| Formula | Symmetry | Functional | Average phonon frequency [cm^-1] |
|---|---|---|---|
| Hf9Te2 | I41/amd | ML-DFT (r2SCAN) | 113 |
| BaCs2Cl4 | Pnma | ML-r2SCAN+rVV10 | 96 |
| RuInCu2O6 | P2_1/c | ML-DFT (r2SCAN) | 343 |
| Ba3AsSbO6 | R-3c | ML-DFT (r2SCAN) | 253 |
| CaCdCl6 | R-3 | ML-r2SCAN+U | 147 |
| FeInLa2O6 | P2_1/c | ML-DFT (r2SCAN) | 292 |
| CdMg2Se3 | Cc | ML-r2SCAN+rVV10 | 170 |
| Pd2SeS | I4/mmm | ML-r2SCAN+rVV10 | 184 |
| Ta2PaSe4Cl3O14 | P1 | ML-r2SCAN+rVV10 | 337 |
| TaTe2 | P6/mmm | ML-DFT (r2SCAN) | 125 |
| PtGeSe3 | C2/m | ML-r2SCAN+rVV10 | 163 |
| Na3GaC3O9 | Ama2 | ML-DFT (r2SCAN) | 532 |
| Ho2SrSe4 | Fd-3m | ML-r2SCAN+rVV10 | 123 |
| AuAgNa4As2 | C2/m | ML-DFT (r2SCAN) | 127 |
| Y8Sc4In3Cu3Se24 | P-1 | ML-DFT (r2SCAN) | 140 |
| CuSiPS | R3m | ML-DFT (r2SCAN) | 281 |
| SnMgN2 | I-42d | ML-r2SCAN+rVV10 | 396 |
| Zn2SrP2 | Pnma | ML-DFT (r2SCAN) | 182 |
| ScAs2P | C222_1 | ML-DFT (r2SCAN) | 197 |
| Tl2Si2AgAuS8 | Pnc2 | ML-DFT (r2SCAN) | 216 |
| Mg4Ca2P3N9 | Cmc2_1 | ML-DFT (r2SCAN) | 484 |
| Ca3Rb2Se4 | C2/m | ML-r2SCAN+rVV10 | 127 |
| Mg2W3O8 | Cm | ML-r2SCAN+U | 399 |
| AuCu2BS4 | I-42m | ML-DFT (r2SCAN) | 251 |
| Y8Al8Ge3S9 | I-42d | ML-r2SCAN+rVV10 | 214 |
| C4H8N2NiO6 | P2_1/c | ML-r2SCAN+U | 1056 |
| CeCu2Al | Fm-3m | ML-DFT (r2SCAN) | 133 |
| Ba4Sr4Nb4TeWO24 | C2 | ML-DFT (r2SCAN) | 318 |
| MgSc2OsO6 | R3 | ML-DFT (r2SCAN) | 369 |
| In3TaTe4 | P-43m | ML-r2SCAN+rVV10 | 92 |
| InVO5Ta | P-1 | ML-r2SCAN+U | 349 |
| Zn2GeO4 | I-42m | ML-DFT (r2SCAN) | 367 |